Estimated by a model fitted to DFT

4H-silicon carbide, F-S pair (F(C)–S(C)) by estimated HSE06 (remark: shallow levels aren't counted) => E(+3/+2) - E_VBM 1.85 eV
rutile germanium dioxide (space group P4_2/mnm, tetragonal), S-Si pair (S(O)–Si(O)) by surrogate HSE06 => complex binding energy for Fermi level at the valence band maximum (positive = bound) -1.75 eV
indium phosphide, Al-Al pair (Al(In)–Al(In)) by ML-estimated HSE06 => complex binding energy for (Al(In)–Al(In))^× formed from Al(In)^× + Al(In)^× (positive = bound) -0.1 eV
baddeleyite-type hafnium oxide, Y-K pair (Y(Hf)–K(i)) by ML-predicted HSE06 (remark: shallow levels aren't counted) => E(0/−2) - E_VBM 5.68 eV